Machine-learning estimates, not calculations

* I-43m Li3NbO4 (100) on a F-43m CdS (100) substrate: surrogate r2SCAN+rVV10 work of interfacial separation 0.6 J m⁻²
* I4/mcm Mo5Ge3 (110) on a P63/mmc Ti3Al (10-10) substrate: surrogate r2SCAN+rVV10 work of interfacial separation 4.1 J m⁻²
* P3112 V6C5 (0001) on a P-6m2 TaN (11-20) substrate: surrogate r2SCAN+rVV10 work of interfacial separation 4.4 J m⁻²
* I4/m Ti5Se4 (110) on a Pm-3m RuAl (100) substrate: surrogate r2SCAN+rVV10 work of interfacial separation 3.1 J m⁻²
* R-3c Zr3O (0001) on a P3121 AlPO4 (0001) substrate: surrogate r2SCAN+rVV10 (remark: this method failed a lab check: work of separation) work of interfacial separation 2.5 J m⁻²
* Pnma SrNbO3 (010) on a Pca21 Bi2MoO6 (100) substrate: surrogate r2SCAN+rVV10 (remark: this method failed a lab check: work of separation) work of interfacial separation 1.7 J m⁻²
* P-3m1 Ta2C (01-11) on an Immm Li2PdO2 (001) substrate: surrogate r2SCAN+rVV10 (remark: this method failed a lab check: work of separation) work of interfacial separation 2.2 J m⁻²
* R-3c Zr3O (10-11) on a Pm-3m NdZn (110) substrate: surrogate r2SCAN+rVV10 work of interfacial separation 2.5 J m⁻²
* P63/m Nb3S4 (11-20) on an I41md NbP (001) substrate: surrogate r2SCAN+rVV10 work of interfacial separation 2.5 J m⁻²
* R-3m NaErS2 (10-11) on a R-3m YOF (0001) substrate: surrogate r2SCAN+rVV10 work of interfacial separation 0.5 J m⁻²
* P4/nmm TaMoN (001) on an I4/m Ti4O5 (100) substrate: surrogate r2SCAN+rVV10 work of interfacial separation 1.9 J m⁻²
* Pnma Sr2Ge (100) on a P63/mmc BaAgSb (10-10) substrate: surrogate r2SCAN+rVV10 work of interfacial separation 0.9 J m⁻²
* P63/mmc Zr (0001) on a Pnma SrZnO2 (001) substrate: surrogate r2SCAN+rVV10 (remark: this method failed a lab check: work of separation) work of interfacial separation 4 J m⁻²
* R-3c LaAlO3(01-12) on I-4 Cu2ZnSnS4(001): surrogate r2SCAN+rVV10 work of interfacial separation 1.5 J m⁻²
* F-43m Li2AgSb (100) on a P-3m1 La2O3 (0001) substrate: surrogate r2SCAN+rVV10 work of interfacial separation 0.9 J m⁻²
* P6322 Ni3N (10-11) on a P63/mmc Zr2InN (0001) substrate: surrogate r2SCAN+rVV10 work of interfacial separation 4.9 J m⁻²
* P63/mmc Tl (0001) on a P-3m1 Pd3P2S8 (0001) substrate: surrogate r2SCAN+rVV10 (remark: this method failed a lab check: work of separation) work of interfacial separation 0.2 J m⁻²
* Pnma NiGe (001) on a Pm-3m Sr3SnO (100) substrate: surrogate r2SCAN+rVV10 work of interfacial separation 1.8 J m⁻²
* Pm-3m Ni3Ge(110) on P6222 NbGe2(10-10): surrogate r2SCAN+rVV10 work of interfacial separation 4.3 J m⁻²
* I4/mmm WSi2 (101) on a Pm-3m MgAg (110) substrate: surrogate r2SCAN+rVV10 work of interfacial separation 2.3 J m⁻²
* Im-3m Li(110) on Pnma Sr2Ge(100): surrogate r2SCAN+rVV10 (remark: this method failed a lab check: work of separation) work of interfacial separation 0.8 J m⁻²
* R-3m As (0001) on a P21/c PrCuS2 (001) substrate: surrogate r2SCAN+rVV10 (remark: this method failed a lab check: work of separation) work of interfacial separation 0.4 J m⁻²
* P6/mmm YCu5 (10-10) on a P-6m2 ZrTe (10-10) substrate: surrogate r2SCAN+rVV10 work of interfacial separation 1.6 J m⁻²
* P4/nmm NdOBr(001) on Pnma BiCuS2(001): surrogate r2SCAN+rVV10 work of interfacial separation 0.3 J m⁻²